# Neural-network predictions for known or invented materials

Calculations on Al35 Cd8 Ru5 (P-62m, hexagonal) with ML-r²SCAN yield a modulus of rigidity of 52 GPa.

With an ML model of a dielectric-dependent hybrid with spin–orbit coupling, we obtain for the interface of BaTiO3 with SrTi0.75Ge0.25O3, strained to NaTa0.25Nb0.75O3 (001) (remark: this method failed a lab check) a valence band step from the second layer to the first layer of 0.20 eV.